Estimated by a model fitted to DFT

Calculations on the nearest-neighbour pair of one Cr atom in an interstitial position and a single B atom replacing C in 4H-SiC with surrogate HSE06 (remark: shallow levels aren't counted) yield a ε(+1/0) − E_V of 1.86 eV.
Calculations on a complex of La in place of one Hf atom and a N interstitial in monoclinic HfO2 (space group P21/c) with ML-predicted HSE06 (remark: shallow levels aren't counted) yield a E(+1/0) − E_VBM of 2.13 eV.
With ML-HSE06, we obtain for As at a site normally held by Al in the first coordination shell of the Na-on-Al substitution in α-Al2O3 (remark: shallow levels aren't counted) an energy of the -2/-4 transition above the valence band top of 6.77 eV.